Surrogate-model predictions

Co(0001) on AlPO4(10−12) (berlinite structure) / surrogate r2SCAN+rVV10 (remark: this method failed a lab check: a work of adhesion's change between two substrates) / work of separation: 1.14 J/m²
cubic Au (100)/tetragonal CoPt (101) / surrogate r2SCAN+rVV10 / work of separation: 2.89 J/m²
monoclinic Sc2Si2O7 (110)/trigonal Li2CeP2 (0001) / surrogate r2SCAN+rVV10 / work of separation: 0.64 J/m²
Pnma ZrPtGe(001) on Fm-3m RbCl(100) / surrogate r2SCAN+rVV10 (remark: this method failed a lab check: work of separation) / work of separation: 0.5 J/m²